MgGaAl3 [P21/m]
functional: ML-r2SCAN meta-GGA
enthalpy of formation: 0.04 eV/atom

magnesium selenide/In<sub>0.6875</sub>Ga<sub>0.3125</sub>As<sub>0.3125</sub>P<sub>0.6875</sub> heterojunction on InP(001)
functional: ML-HSE06 + SOC
remark: this method failed a lab check
conduction band offset (second layer relative to the first layer): -0.86 eV

CaNbF<sub>7</sub> [#11], fluorine interstitial migration, ion charge: -1, path: the easiest
functional: ML-r²SCAN on a learned potential's paths
activation barrier for hopping: 0.30 eV

Ni<sub>2</sub>Rh<sub>4</sub>Sn<sub>2</sub>B [#139], point defect V<sub>B</sub><sup>0</sup>, B-rich regime
functional: ML-r2SCAN meta-GGA
E<sub>form</sub>: 1.55 eV

SrSn0.75Ti0.25O3/SrSnO3 on BaSnO3(001)
functional: an ML model of a dielectric-dependent hybrid + SOC
remark: this method failed a lab check
conduction band offset (second layer relative to the first layer): -1.04 eV

amorphous Ta<sub>17.1</sub>Ge<sub>7.3</sub>Al<sub>7.3</sub>O<sub>68.3</sub>
functional: an ML model of a learned potential
density: 5.30 g cm⁻³

MnPt<sub>5</sub>(1 3 1) surface [#65]
functional: ML-RPBE
ΔE_N (RPBE): 0.55 eV

LiBaAl<sub>3</sub>N<sub>4</sub> [#84]
functional: ML-r²SCAN, quasi-harmonic to first order
direction-averaged linear expansion coefficient α<sub>L</sub>(300 K) computed with the r2SCAN functional: 8.0 ×10⁻⁶ K⁻¹